# Estimates from a network trained on simulations for real and hypothetical materials

With ML-r2SCAN, we obtain for MoO6Te (space group P21/c, no. 14) an electron DOS mass mde of 1.25 m_0.
With ML-r2SCAN, we obtain for Pb(TeO3)2 (space group P21/c) an electron DOS mass mde of 1.86 m_0.
With ML-r²SCAN+rVV10, we obtain for C12H12Br2Cl2PdAs2 (space group P-1, no. 2) an electron DOS mass mde of 5.7 m_0.
With ML-r2SCAN, we obtain for Cr2Cs4Mo2O7S7 (space group P-3m1, no. 164) an electron DOS mass mde of 8.9 m_0.
With ML-r2SCAN, we obtain for the cadmium cerium sulfide Cd2CeS4 (space group Fd-3m, no. 227) an electron DOS mass mde of 28 m_0.
Calculations on the thallium cadmium fluoride Tl2CdF6 (space group P41, no. 76) with ML-r²SCAN+U yield an electron DOS mass mde of 2.43 m_0.
With ML-r²SCAN+rVV10, we obtain for Ba4MgN6Si2 (space group Fddd, no. 70) an electron DOS mass mde of 1.15 m_0.
With ML-r2SCAN, we obtain for BaCaHfO6Sn (space group F-43m, no. 216) an electron DOS mass mde of 0.47 m_0.
Calculations on C4H8ICuOS (space group P21/c, no. 14) with ML-r²SCAN+rVV10 yield an electron DOS mass mde of 4.0 m_0.
Calculations on Al2F12H3Li3 (space group Cmc21, no. 36) with ML-r2SCAN yield an electron DOS mass mde of 0.64 m_0.
With ML-r2SCAN, we obtain for SrCa(O2)2 (space group C2/m) an electron DOS mass mde of 1.92 m_0.
With ML-r²SCAN+U, we obtain for the cesium molybdenum oxide Cs7Mo3O13 (space group R-3m, no. 166) an electron DOS mass mde of 11.4 m_0.
With ML-HSE06 + spin-orbit coupling, we obtain for GeK6O8S (space group I41/amd, no. 141) an electron DOS mass mde of 0.56 m_0.
With ML-r²SCAN+rVV10, we obtain for the barium europium bromide Ba2EuBr7 (space group P21/c, no. 14) an electron DOS mass mde of 8.8 m_0.
With ML-r²SCAN+U+rVV10, we obtain for the titanium tungsten oxide TiW2O8 (space group P-1, no. 2) an electron DOS mass mde of 1.67 m_0.
With ML-r²SCAN+rVV10, we obtain for C28H18N6 (space group P-1, no. 2) an electron DOS mass mde of 5.2 m_0.
With ML-r²SCAN+U, we obtain for Bi2GeMnO6 (space group P1, no. 1) an electron DOS mass mde of 0.74 m_0.
With ML-r2SCAN, we obtain for the sodium vanadium selenide Na3VSe4 (space group P-421c, no. 114) an electron DOS mass mde of 3.2 m_0.
Calculations on C10H11ClO3 (space group Cc, no. 9) with ML-r²SCAN+rVV10 yield an electron DOS mass mde of 7.8 m_0.
Calculations on Ge22H34MnSb6O12 (space group P-1) with ML-r²SCAN+rVV10 yield an electron DOS mass mde of 1.91 m_0.
With ML-r2SCAN, we obtain for the yttrium mercury oxide Y2HgO4 (space group C2/m, no. 12) an electron DOS mass mde of 1.83 m_0.
With ML-r²SCAN+rVV10, we obtain for F48Ge3NiS8 (space group C2/m, no. 12) an electron DOS mass mde of 13.1 m_0.
Calculations on Al2Ca4RaSb6Zn (space group Cmc21, no. 36) with ML-r²SCAN+rVV10 yield an electron DOS mass mde of 0.41 m_0.
Calculations on C7H7AgO3Cr (space group P21/c) with ML-r²SCAN+rVV10 yield an electron DOS mass mde of 6.4 m_0.
Calculations on Cs3H2I (space group P-3m1) with ML-r²SCAN+rVV10 yield an electron DOS mass mde of 0.92 m_0.
Calculations on Al3BiNb2O13Ti (space group P-1, no. 2) with ML-r2SCAN yield an electron DOS mass mde of 6.0 m_0.
Calculations on FO3RbS (space group C2/m, no. 12) with ML-r²SCAN+rVV10 yield an electron DOS mass mde of 0.56 m_0.
With ML-r²SCAN+rVV10, we obtain for Nb2Se4Si (space group P21/c, no. 14) an electron DOS mass mde of 1.26 m_0.
Calculations on AsB3InNa4P2 (space group Pca21, no. 29) with ML-r2SCAN yield an electron DOS mass mde of 1.55 m_0.
Calculations on the cesium sodium aluminum bromide CsNaAl2Br8 (space group R-3, no. 148) with ML-r²SCAN+rVV10 yield an electron DOS mass mde of 0.36 m_0.
Calculations on C6H12ClCuBrO5 (space group Cc) with ML-r²SCAN+rVV10 yield an electron DOS mass mde of 15.8 m_0.
Calculations on NS3Sb3 (space group P63/m, no. 176) with ML-r²SCAN+rVV10 yield an electron DOS mass mde of 1.41 m_0.